ML-r²SCAN predicts that a neutral O vacancy in Sr2V2O7 (space group P-1) (O-rich) has an E$_{f}$ of 4.51 eV.

ML-r2SCAN+rVV10 predicts that a neutral Se vacancy in Sb2TeSe2 (space group R3m) (Se-rich) has an E$_{f}$ of 1.75 eV.

ML-r2SCAN+rVV10 predicts that a neutral Te vacancy in Cs2SiTe3 (space group Imm2) (Te-rich) has an E$_{f}$ of 1.29 eV.

ML-r²SCAN predicts that the neutral point defect V$_{Te}$ in Hg$_{5}$Te$_{3}$Se$_{2}$ (space group R$\bar{3}$m) (in the tellurium-rich limit) has an E$_{f}$ of 0.92 eV.

ML-r²SCAN gives the neutral point defect V$_{B}$ in Zr$_{11}$BeB$_{3}$N$_{2}$ (space group I$\bar{4}$m2) (in the boron-rich limit) an E$_{f}$ of 2.45 eV.

ML-r²SCAN predicts that a neutral C vacancy in Sc2MgC (space group P63/mmc) (C-rich) has an E$_{f}$ of 2.08 eV.

ML-r2SCAN+rVV10 predicts that the neutral point defect V$_{Se}$ in NiPdSe$_{4}$ (space group P2/m) (in the selenium-rich limit) has an E$_{f}$ of 1.32 eV.

ML-r²SCAN gives the neutral point defect V$_{S}$ in SrSmCuS$_{3}$ (space group P$\bar{1}$) (in the sulfur-rich limit) an E$_{f}$ of 3.92 eV.

ML-r²SCAN gives the neutral point defect V$_{N}$ in Ho$_{2}$N$_{3}$Ge$_{4}$ (space group P2$_{1}$/c) (in the nitrogen-rich limit) an E$_{f}$ of 1.84 eV.

ML-r2SCAN+U gives a neutral F vacancy in TlSbF4 (space group P21/c) (F-rich) an E$_{f}$ of 4.57 eV.

ML-r2SCAN+rVV10 predicts that the neutral point defect V$_{Se}$ in Ag$_{2}$SbTe$_{2}$Se (space group Cmc2$_{1}$) (in the selenium-rich limit) has an E$_{f}$ of 0.88 eV.

ML-r²SCAN predicts that the neutral point defect V$_{Ga}$ in GaAlBN$_{3}$ (space group P2$_{1}$) (in the gallium-rich limit) has an E$_{f}$ of 6.99 eV.

ML-r²SCAN predicts that the neutral point defect v$_{N}$ in V$_{3}$SiN (space group Cmcm) (in the nitrogen-rich limit) has an E$_{f}$ of 2.73 eV.

ML-r²SCAN predicts that a neutral Rh vacancy in Y3RhCu4 (space group P4/mmm) (Rh-rich) has an E$_{f}$ of 1.53 eV.

ML-r2SCAN+rVV10 gives the neutral point defect V$_{In}$ in Ga$_{7}$InSb$_{8}$ (space group F$\bar{4}$3m) (in the indium-rich limit) an E$_{f}$ of 2.12 eV.

ML-r²SCAN predicts that the neutral point defect V$_{S}$ in Lu$_{9}$SiGe$_{2}$S$_{4}$O$_{2}$ (space group Immm) (in the sulfur-rich limit) has an E$_{f}$ of 4.89 eV.

ML-r²SCAN predicts that the neutral point defect V$_{Zr}$ in ZrAlZnGaPt$_{2}$ (space group P1) (in the zirconium-rich limit) has an E$_{f}$ of 3.48 eV.

ML-r²SCAN predicts that a neutral O vacancy in Sr4Ti5Ge4O22 (space group C2/m) (O-rich) has an E$_{f}$ of 3.50 eV.

ML-r²SCAN gives the neutral point defect v$_{V}$ in V$_{5}$Se$_{4}$ (space group I4/m) (in the vanadium-rich limit) an E$_{f}$ of 0.60 eV.

ML-r²SCAN predicts that the neutral point defect V$_{Ge}$ in YCo$_{2}$Ge (space group Pnma) (in the germanium-rich limit) has an E$_{f}$ of 2.81 eV.

ML-r²SCAN gives the neutral point defect V$_{Ta}$ in strontium gallium tantalate (space group C2/m) (in the tantalum-rich limit) an E$_{f}$ of 16.42 eV.

ML-r²SCAN predicts that the neutral point defect V$_{N}$ in Yb$_{2}$C$_{5}$N$_{8}$ (space group Cc) (in the nitrogen-rich limit) has an E$_{f}$ of 0.87 eV.

ML-r²SCAN gives a neutral O vacancy in Ca3LaSc8O16 (space group Pm) (O-rich) an E$_{f}$ of 6.87 eV.

ML-r²SCAN predicts that a neutral Zn vacancy in La5Ni2Zn3 (space group Cmcm) (Zn-rich) has an E$_{f}$ of 0.98 eV.